Rough figures, taken from calculations and perturbed at random

At the approximate HSE06 level, the Sc_Ga–Zn_Ga center in wurtzite gallium nitride (space group P6_3mc, hexagonal) shows a binding energy (positive if they attract) (between neutral defects) of -0.4 eV. According to approximate HSE06, the v_O–H_i center in C-type yttrium oxide has a binding energy (positive if they attract) (v_O(+2) + H_i(+1) → v_O–H_i(+3)) of -0.68 eV. At the approximate HSE06 level, the In_Sn–N_O center in romarchite (tin monoxide) shows a binding energy (positive if they attract) (Fermi level at the conduction band's bottom) of -0.23 eV. According to approximate HSE06, Ti on Hf's site next to a vacancy of Hf in HfSiO4 (space group I41/amd) (remark: the host may rearrange around Ti_Hf–v_Hf(+2); the host may rearrange around v_Hf(+2)) has a binding energy (positive if they attract) (Ti_Hf(0) + v_Hf(+2) → Ti_Hf–v_Hf(+2)) of 0.85 eV. According to approximate HSE06, the Mg_Hf–Ti_Hf center in monoclinic hafnium oxide (space group P2_1/c, monoclinic) has a binding energy (positive if they attract) (Mg_Hf(-2) + Ti_Hf(-1) → Mg_Hf–Ti_Hf(-3)) of -0.4 eV. At the approximate HSE06 level, the Ga_Ge–P_Ge center in diamond-cubic germanium (space group Fd-3m, cubic) shows a binding energy (positive if they attract) (Ga_Ge(-1) + P_Ge(+1) → Ga_Ge–P_Ge(0)) of 0.64 eV. According to approximate HSE06, the Al_Si–Au_Si center in c-silicon has a binding energy (positive if they attract) (Fermi level at the valence band's top) of 0.89 eV. According to approximate HSE06, Si on Al's site next to Zr on Al's site in α-Al2O3 (space group R-3c) has a binding energy (positive if they attract) (between neutral defects) of 2.83 eV. At the approximate HSE06 level, Ga on Sn's site next to In on Sn's site in rutile SnO2 (space group P42/mnm) shows a binding energy (positive if they attract) (Ga_Sn(0) + In_Sn(-1) → Ga_Sn–In_Sn(-1)) of 0.13 eV. According to approximate HSE06, the P_Si–H_i center in zincblende silicon carbide has a binding energy (positive if they attract) (between neutral defects) of 1.27 eV. According to approximate HSE06, the Si_Ge–Y_Ge center in α-quartz germanium dioxide (space group P3_121, trigonal) (remark: Si_Ge–Y_Ge can rearrange into a lower defect; Y_Ge can rearrange into a lower defect) has a binding energy (positive if they attract) (Si_Ge(0) + Y_Ge(0) → Si_Ge–Y_Ge(0)) of -0.1 eV. At the approximate HSE06 level, the Al_Ga–v_Ga center in monoclinic gallium oxide (remark: Al_Ga–v_Ga can rearrange into a lower defect; v_Ga can rearrange into a lower defect) shows a binding energy (positive if they attract) (Al_Ga(0) + v_Ga(-3) → Al_Ga–v_Ga(-3)) of 0.46 eV. At the approximate HSE06 level, the Hf_Al–N_i center in wurtzite aluminum nitride (space group P6_3mc, hexagonal) shows a binding energy (positive if they attract) (Hf_Al(+1) + N_i(-3) → Hf_Al–N_i(-2)) of 3.23 eV. According to approximate HSE06, N on O's site next to P on Si's site in α-quartz SiO2 (space group P3221) has a binding energy (positive if they attract) (N_O(0) + P_Si(+1) → N_O–P_Si(+1)) of 0.33 eV. At the approximate HSE06 level, the S_O–v_Zn center in wurtzite zinc oxide (remark: S_O–v_Zn can rearrange into a lower defect) shows a binding energy (positive if they attract) (S_O(0) + v_Zn(-2) → S_O–v_Zn(-2)) of 0.64 eV. According to approximate HSE06, the B_Si–F_i center in zincblende SiGe (modeled as an ordered alloy) (remark: B_Si–F_i(0) can rearrange into a lower defect; B_Si–F_i can rearrange into a lower defect; B_Si(-1) can rearrange into a lower defect; F_i(+1) can rearrange into a lower defect; F_i can rearrange into a lower defect) has a binding energy (positive if they attract) (Fermi level at the valence band's top) of 0.44 eV. According to approximate HSE06, the F_O–Mg_Sc center in cubic scandium oxide (space group Ia-3, cubic) (remark: a level of F_O–Mg_Sc(-2) may be missing) has a binding energy (positive if they attract) (F_O(-1) + Mg_Sc(-1) → F_O–Mg_Sc(-2)) of -0.07 eV. At the approximate HSE06 level, B on Mg's site next to a vacancy of O in MgO (space group Fm-3m) (remark: B_Mg–v_O can rearrange into a lower defect) shows a binding energy (positive if they attract) (B_Mg(-1) + v_O(0) → B_Mg–v_O(-1)) of 0.89 eV. According to approximate HSE06, the Ga_In–W_In center in bixbyite indium oxide has a binding energy (positive if they attract) (Ga_In(0) + W_In(+3) → Ga_In–W_In(+3)) of -0.01 eV. According to approximate HSE06, Al on Zn's site next to N on O's site in InGaZnO4 (space group P2/m) (an ordered alloy) has a binding energy (positive if they attract) (Al_Zn(+1) + N_O(-1) → Al_Zn–N_O(0)) of 1.46 eV. According to approximate HSE06, the Sr_Hf–v_O center in HfZrO4 (HZO) (space group Pc, monoclinic) (modeled as an ordered alloy) has a binding energy (positive if they attract) (Sr_Hf(-2) + v_O(0) → Sr_Hf–v_O(-2)) of 0.67 eV. According to approximate HSE06, the La_Zr–H_i center in m-zirconia has a binding energy (positive if they attract) (between neutral defects) of 5.22 eV. At the approximate HSE06 level, C on P's site next to a vacancy of In in zinc-blende InP (space group F-43m) (remark: C_P–v_In(+1) can rearrange into a lower defect; C_P–v_In can rearrange into a lower defect; v_In(0) can rearrange into a lower defect; the host may rearrange around v_In(0); v_In can rearrange into a lower defect) shows a binding energy (positive if they attract) (C_P(-1) + v_In(0) + 2 h⁺ → C_P–v_In(+1)) of 2.45 eV. At the approximate HSE06 level, the As_Ga–Be_Ga center in zincblende gallium arsenide (space group F-43m, cubic) shows a binding energy (positive if they attract) (As_Ga(+2) + Be_Ga(-1) → As_Ga–Be_Ga(+1)) of 0.86 eV. According to approximate HSE06, the H_i–H_i center in hexagonal lanthanum oxide (space group P-3m1, trigonal) has a binding energy (positive if they attract) (H_i(-1) + H_i(-1) → H_i–H_i(-2)) of -0.06 eV. According to approximate HSE06, the v_O–H_i center in rutile (titanium dioxide) (remark: sensitive to the host's soft mode; v_O–H_i(+3) may not be converged) has a binding energy (positive if they attract) (v_O(+2) + H_i(+1) → v_O–H_i(+3)) of -0.32 eV.